ML estimates for real and hypothetical materials

With ML-r²SCAN+rVV10, we obtain for Sb6GeAs4Se5 in C2 an estimated Eg of 0.4 eV. Calculations on hexagonal Ga1 N6 P3 in P6/mmm with ML-r²SCAN+rVV10 yield an estimated Eg of 2.1 eV.